These calculated values have been blurred a little, so none is exact

approximate HSE06 predicts that the C_O-V_O complex in α-Al2O3 (remark: the host may rearrange around C_O–v_O(-2); the host may rearrange around C_O–v_O(-3); a lower state of C_O–v_O(-3) may be missing) has a transition level above valence band (-2/-3) of 7.74 eV.

approximate HSE06 gives the Zr vacancy adjacent to H at an interstitial site in zircon, ZrSiO4 a -1/-3 ionization level above the VBM of 2.18 eV.

approximate HSE06 gives a single Hf atom replacing Y in the first coordination shell of Ca on the Y sublattice in cubic Y2O3 in Ia-3 a +1/0 thermodynamic level (from VBM) of 0.47 eV.

approximate HSE06 predicts that one F atom in an interstitial position paired with one Lu atom in place of a host Hf atom at nearest-neighbour distance in m-HfO2 (remark: the host may rearrange around Lu_Hf–F_i(-1); Lu_Hf–F_i can rearrange into a lower defect) has a location of ε(-1/-2) above the valence band edge of 1.19 eV.

approximate HSE06 predicts that Ga on Sn's site next to Ta on Sn's site in rutile SnO2 in P42/mnm has a thermodynamic charge transition level (+1/0) from the valence band of 0.06 eV.

approximate HSE06 predicts that the Sn_Ga-H_i pair in β-Ga2O3 has a +2/0 level relative to the VBM of 4.29 eV.

approximate HSE06 predicts that the nearest-neighbour configuration of the Cd_Ga substitutional defect and Mg substituting for Ga in zinc-blende GaP has a transition level above valence band (-1/-2) of 0.28 eV.

approximate HSE06 predicts that a C atom occupying an O site paired with Mo substituting for In in bixbyite In2O3 in Ia-3 (remark: a level of C_O–Mo_In may be missing; at or just beyond a band edge in HSE06) has a thermodynamic charge transition level (+1/0) from the valence band of 2.27 eV.

approximate HSE06 gives a single N atom replacing O adjacent to N at a site normally held by O in monoclinic ZrO2 in P21/c a +4/+3 level relative to the VBM of 2.07 eV.

approximate HSE06 predicts that Mo on W's site next to interstitial H in 2H-WS2 has a 0/-1 ionization level above the VBM of 1.08 eV.

approximate HSE06 predicts that the 1NN complex of the S_Si substitutional defect with the N interstitial in silicon has a transition level above valence band (+1/0) of 0.98 eV.

approximate HSE06 gives a single Mg atom replacing Hf in the first coordination shell of Ti occupying one Hf site in HfZrO4 in Pc (an ordered alloy) a ε(-2/-3) above the valence band maximum of 3.84 eV.